crystal  symmetry  system  functional  remark  result
Ba2Pd5Ga4  Fmmm  -  ML-r2SCAN  -  density of states at the Fermi level with spin-orbit coupling 0.421 per eV per atom
MoN4Sc2  #74  -  ML-r2SCAN  -  highest long-wavelength LO phonon frequency ωLO 812 cm⁻¹
amorphous Al57La43 oxide  -  -  ML-r²SCAN+rVV10  a learned potential made the glass  mean cation coordination number 5.41
In8LaPd3Sn2Zn2  #121  -  ML-r2SCAN  -  elastic constant C12 50 GPa
BaGe2LiMg  #119  -  ML-r2SCAN  -  universal anisotropy factor AU 0.149
Cu2H8N4Se5  #33  -  ML-r²SCAN+rVV10 shifted to the HSE06 gap  -  direct optical absorption onset E_onset at 1 μm⁻¹ 2.33 eV
Fm-3m Al(111) on Pm-3m YbPd(110), fit 2  -  -  ML-r²SCAN+rVV10  -  work function difference (Al minus YbPd) 0.82 eV
Cs5S5Se12  P-4  -  ML-r²SCAN+rVV10 shifted to the HSE06 gap  -  direct optical absorption onset E_onset at 1 μm⁻¹ 1.53 eV
OSc3Zr  #160  -  ML-r2SCAN  -  inverse volume compressibility 88 GPa
Ba2Cu3MgSc4  #115  -  ML-r2SCAN  -  interband imaginary permittivity ε″ at 0.5 eV 68
GaAs0.1875Sb0.8125/In0.9375Al0.0625As0.4375Sb0.5625 heterojunction, strained to InAs (001)  -  -  ML-HSE06 + SOC  -  predicted Eg(In0.9375Al0.0625As0.4375Sb0.5625) 0.168 eV
cesium pertechnetate  #88  -  ML-r2SCAN  -  m* (hole polaron) 18.0 mₑ
Ga2Te3Ti  #12  neutral Te vacancy, Te-rich  ML-r2SCAN  -  defect formation energy (no ionic relaxation) 3.12 eV
AlNiZr2  #123  -  ML-r2SCAN  -  interband imaginary permittivity ε″ at 1 eV 40.7
Ba2O6ScTa  #146  at 300 K  ML-r2SCAN  -  phononic part of the thermal conductivity 4.5 W m-1 K-1
AgC2P5  P21/c  -  ML-r²SCAN shifted to the HSE06 gap  -  optical birefringence (λ → ∞) 0.263
Hf3SSi6Ta2  #59  -  ML-r2SCAN  -  tensile modulus 274 GPa
B4Co2Ta  #71  -  ML-r2SCAN  -  longitudinal sound velocity 7.88 km s⁻¹
Ga2IrNb2  #127  -  ML-r2SCAN  -  interband imaginary permittivity ε″ at 0.5 eV 24.5
Al3GaLa12Mg4O28  #2  -  ML-r²SCAN+rVV10 shifted to the HSE06 gap  -  index of refraction for c-polarized light (589 nm) 2.02
Er3Si7Ag3Sn3Ge5  R-3m  -  ML-r2SCAN  -  interband imaginary permittivity ε″ at 2 eV 24.8
Ru4Zr  #87  -  ML-r2SCAN  -  interband imaginary permittivity ε″ at 1 eV 72
Ca2ClH3  #164  -  ML-r²SCAN shifted to the HSE06 gap  -  direct optical absorption onset E_onset at 1 μm⁻¹ 2.98 eV
Ca2Cd2Sb4Th  #12  -  ML-r²SCAN shifted to the HSE06 gap + SOC  -  η_max of an ideal 0.5 μm thick solar cell (direct transitions only) 2.8 %